None of the values below was calculated or measured; each is a machine-learned estimate of what the named method would yield. Some random noise has been added.

For a system consisting of a single S atom replacing Si at the interface that Si3Ge(001) forms with amorphous Sc2O3 (remark: an idealized interface; a learned potential made the glass), the surrogate r²SCAN bulk-to-interface transfer energy (dopant energy at the best interface site minus that in the semiconductor) is -1.60 eV.
Going by surrogate r²SCAN, the best-site segregation energy for Al occupying one Si site at an interface site in the Mg/SiGe(001) stack (remark: an idealized interface) should be -1.7 eV.
If you need the minimum segregation energy (interface minus semiconductor interior, at the most favourable site) for interstitial Ti at the interface that Ge(111) forms with ZrSi (remark: an idealized interface), surrogate r²SCAN gives -3.0 eV.
Density functional theory with surrogate r²SCAN puts the dopant segregation energy for the O interstitial at the interface of Si(111) with an overlayer of ScIr (remark: an idealized interface) at about -1.0 eV.
The predicted segregation energy (negative when the best interface site is more stable than a site inside the semiconductor) for an interface between Ni2Ge (Co2Si type) and Si(110) containing a single Ru interstitial (remark: an idealized interface), using surrogate r²SCAN, is -2.2 eV.
For the LaSe/Si(111) interface with the Hf_i defect (remark: an idealized interface), the segregation energy (best interface site versus semiconductor bulk, negative values favour pile-up) expected from surrogate r²SCAN is about -1.5 eV.
